A fitted model's guesses for known or invented materials.

With ML-r2SCAN, we obtain for monoclinic BaAgBTe3 (C2/m) a CBM effective mass of 0.53 m_0.

Calculations on the MnB–Si(110) interface with ML-r2SCAN yield a γ_int of 2.28 J/m2.

With ML-r²SCAN with HSE06's shift, we obtain for a-Al0.72Si0.23Hf0.05O0.854N0.524 (remark: a learned potential made the glass; this method failed a lab check) a predicted Tauc bandgap Eg of 4.70 eV.

With ML-PBEsol+SOC, we obtain for tetragonal uranium (U) (P4/mmm) a ρ(300 K) of 17.4 μΩ cm.